## PtSeCl (space group Pmmn, orthorhombic), (0 1 0) face
ML-r2SCAN results
work function: 5.9 eV

## P42/mnm IrO2(110) on Fm-3m Li2Te(110)
ML-r²SCAN+rVV10 with HSE06 band edges results
remark: this method failed a lab check
electron barrier: 2.3 eV

## BaGe3 (space group P63/mmc), (10-11) surface
ML-r2SCAN results
surface energy: 0.4 J/m²

## Cr(110) in contact with LaOBr(001)
ML-r²SCAN+rVV10 with HSE06 band edges results
electron barrier: 1.2 eV

## Er$_{0.7}$La$_{0.3}$O$_{1.5}$/InAs
ML-r²SCAN with hybrid band edges results
remark: a learned potential made the glass; this method failed a lab check; 4f levels left out
electron barrier: 3.2 eV

## Ca$_{11}$Ga$_{6}$Ge$_{4}$Rh$_{17}$ (space group Immm, orthorhombic)
ML-r2SCAN results
plasma frequency: 2.8 eV

## Ba2 Ir1 O6 Sb1 (space group P63/mmc)
ML-HSE06 results
energy of formation: -1.9 eV per atom

## Al(110) (Fm$\bar{3}$m) on a LaOS(110) (Cmce) substrate
ML-r²SCAN+rVV10 with HSE06 band edges results
remark: this method failed a lab check
electron barrier: 1.4 eV

## NiFeZn$_{2}$ (space group P4/mmm, tetragonal), (1 1 1) face
ML-RPBE results
adsorption energy of S by RPBE: -1.5 eV

## Hg$_{4}$Zn$_{3}$BeS$_{8}$ (space group P$\bar{4}$, tetragonal)
ML-evGW0 results
estimated band gap: 2.1 eV

## CaTe(100) (Fm$\bar{3}$m)/CuInSe$_{2}$(101) (I$\bar{4}$2d) junction
ML-r²SCAN+rVV10 with HSE06 band edges results
valence offset (film less substrate): 0.1 eV

## Mn$_{8}$Si$_{3}$Zr$_{5}$O$_{24}$ (space group P3$_{1}$, trigonal)
ML-r2SCAN results
estimated band gap: 2.4 eV

## C$_{15}$H$_{16}$N$_{2}$O$_{5}$S (space group P$\bar{1}$, triclinic), (1 $\bar{1}$ 0) face, from the bulk band edges
ML-r²SCAN+rVV10 results
ionization potential: 5.6 eV

## Be$_{5}$AlSn$_{2}$N$_{7}$ (space group Pmm2, orthorhombic)
ML-HSE06 results
electronic permittivity: 5.0

## amorphous Sb14Si10Se72P4
ML-r2SCAN results
remark: a learned potential made the glass
static dielectric constant: 12

## Cs$_{6}$ZnSb$_{2}$Te (space group R$\bar{3}$m, rhombohedral), (11$\bar{2}$6) face, from the bulk band edges
ML-HSE06 results
ionization potential: 2.5 eV